Estimated by a model fitted to DFT

| formula | space group | case | method | result |
|---|---|---|---|---|
| polar orthorhombic HfO2 | - | Si on the Hf sublattice with an interstitial Mn atom as its nearest neighbour | estimated HSE06 | binding energy of the complex formed via Si_Hf(0) + Mn_i(+3) → Si_Hf–Mn_i(+3) 1.72 eV |
| α-Al2O3 | - | complex of Fe on the Al sublattice and the O monovacancy at nearest-neighbour separation | surrogate HSE06 | binding energy (attraction positive) for Fe_Al(+1) + v_O(+2) → Fe_Al–v_O(+3) -0.53 eV |
| α-Ge | - | 1NN complex of Pt occupying one Ge site with Sn occupying one Ge site | surrogate HSE06 | binding energy (positive if they attract) (between neutral defects) 0.18 eV |
| hexagonal La2O3 | P-3m1 | P_O substitutional defect paired with one F atom in place of a host O atom at nearest-neighbour distance | surrogate HSE06 | binding energy associated with F_O(+1) + P_O(+7) → F_O–P_O(+8) -0.81 eV |
| zinc-blende Si0.5Ge0.5 | - | complex formed by P replacing Ge and vanadium replacing Si, ordered alloy | ML-DFT-HSE06 | pair binding energy (positive means attraction) for (P_{Ge}-vanadium_{Si})⁰ formed from P_{Ge}¹⁺ + vanadium_{Si}¹⁻ 0.83 eV |
| cubic Y2O3 | Ia-3 | nearest-neighbour configuration of the O monovacancy and an interstitial Fe atom | ML-HSE06 | binding energy of the pair in charge state +4 -0.99 eV |
| Si-I | - | nearest-neighbor pair of a Mn atom at an interstitial site and a Fe_i interstitial | ML-predicted HSE06 | pair binding energy for a Fermi level at the valence band's top -0.17 eV |
| wurtzite ZnO | - | Cr interstitial immediately neighbouring substitutional S on the O site | ML-estimated HSE06 | binding energy (positive if they attract) (S_O(0) + Cr_i(+3) → S_O–Cr_i(+3)) 0.1 eV |
| α-SnO | P4/nmm | extra K atom between lattice sites and the Zn-on-Sn substitution on neighbouring sites | surrogate HSE06 | binding energy of the -1 complex 0.74 eV |
| hexagonal BN | - | nearest-neighbor pair of silicon substituting for boron and a lanthanum atom occupying a boron site | ML-HSE06 | complex binding energy with E_F at mid-gap 0.62 eV |
| zinc-blende BAs | - | nearest-neighbour configuration of the Ga-on-B substitution and substitutional Mg on the B site | ML-HSE06 | binding energy (positive if they attract) (Fermi level at the valence band's top) 0.02 eV |
| rhombohedral LaAlO3 | R-3c | nearest-neighbour pair of N at a site normally held by O and Zn at a site normally held by La | ML-predicted HSE06 | binding energy (attraction positive) for N_O(+4) + Zn_La(+1) → N_O–Zn_La(+5) 1.49 eV |
| monoclinic ZrO2 | - | Al at a site normally held by Zr and one As atom in place of a host O atom on neighbouring sites | estimated HSE06 | binding energy (positive if they attract) (Al_Zr(-1) + As_O(+5) → Al_Zr–As_O(+4)) 3.49 eV |
| HfSiO4 | I41/amd | Cl_O-K_i pair | surrogate HSE06 | energy lowering upon pairing, Cl_O(+1) + K_i(+1) → Cl_O–K_i(+2) -0.2 eV |
| rutile GeO2 | - | complex of Na substituting for Ge and an extra, interstitial Fe atom | ML-predicted HSE06 | binding energy (positive if they attract) (Na_Ge(-1) + Fe_i(+3) → Na_Ge–Fe_i(+2)) 2.73 eV |
| InGaZnO4 | P2/m | substitutional P on the In sublattice paired with Y on the In site, an ordered alloy | estimated HSE06 | energy released by the reaction P_In(+2) + Y_In(0) → P_In–Y_In(+2) 0.27 eV |
| alpha-quartz SiO2 | - | rhenium at a silicon site paired with a Na_i interstitial | surrogate HSE06 | binding energy (positive if they attract) (Re_Si(0) + Na_i(+1) → Re_Si–Na_i(+1)) 0.33 eV |
| 4H-SiC | - | Mg on Si's site next to Te on C's site | estimated HSE06 | fixed-charge binding energy for Mg_Si(0) + Te_C(+2) → Mg_Si–Te_C(+2) 1.62 eV |
| In0.5Ga0.5As, with In and Ga in alternate (001) planes (the real alloy is mostly random) | - | nearest-neighbour configuration of the Te_As substitutional defect and Sr substituting for Ga | estimated HSE06 | binding energy of the 0 complex 0.37 eV |
| Hf0.5Zr0.5O2 in hafnia's polar orthorhombic form, with Hf and Zr in alternate (001) planes | - | La_Hf substitution beside Ag in place of one Zr atom | ML-predicted HSE06 | binding energy (attraction positive) for Ag_Zr(0) + La_Hf(0) → Ag_Zr–La_Hf(0) 0.98 eV |
| diamond | - | 1NN complex of the Ni_i defect with an interstitial Be atom | surrogate HSE06 | pair binding energy at total charge +2 -0.57 eV |
| rutile SnO2 | P42/mnm | Se_O-Si_Sn complex | estimated HSE06 | neutral binding energy 0.48 eV |
| anatase TiO2 | - | Ag occupying one Ti site adjacent to Ta substituting for Ti | estimated HSE06 | binding energy (Fermi level at mid-gap) 0.33 eV |
| 2H-WS2 | - | C_S-Sn_W complex | estimated HSE06 | energy released by the reaction C_S(0) + Sn_W(-1) → C_S–Sn_W(-1) 0.5 eV |
| wurtzite GaN | - | complex of Y at a Ga site and a Cl_i interstitial | estimated HSE06 | binding energy (Fermi level at the valence band's top) 0.37 eV |
| beta-Ga2O3 | - | Fe_i defect and substitutional Nb on the Ga site on neighbouring sites | ML-HSE06 | binding energy (attraction positive) for Nb_Ga(0) + Fe_i(+1) → Nb_Ga–Fe_i(+1) 0.16 eV |
| cubic Sc2O3 | Ia-3 | C_i interstitial beside iron replacing a scandium atom | ML-predicted HSE06 | reaction energy gain for Fe_Sc(0) + C_i(+3) → Fe_Sc–C_i(+3) 1.74 eV |
| zinc-blende CdTe | - | substitutional B on the Cd sublattice paired with P substituting for Te | estimated HSE06 | binding energy (positive if they attract) (B_Cd(+1) + P_Te(-1) → B_Cd–P_Te(0)) 0.38 eV |
| zinc-blende GaAs | F-43m | Cl at an interstitial site and one N atom in place of a host As atom on neighbouring sites | estimated HSE06 | binding energy at E_F = the valence band's top 0.79 eV |
| tetragonal SrTiO3 | I4/mcm | Ba on Ti's site next to interstitial Co | ML-predicted HSE06 | binding energy, neutral complex from neutral partners 3.09 eV |
| cuprite Cu2O | - | nearest-neighbor pair of sulfur substituting for oxygen and a bromine atom occupying an oxygen site | ML-estimated HSE06 | binding energy for E_F pinned at mid-gap 0.03 eV |
| molybdenite (MoS2) | P63/mmc | complex of substitutional B on the Mo sublattice and a H atom at an interstitial site | ML-predicted HSE06 | binding energy of the complex formed via B_Mo(-2) + H_i(+1) → B_Mo–H_i(-1) 1.94 eV |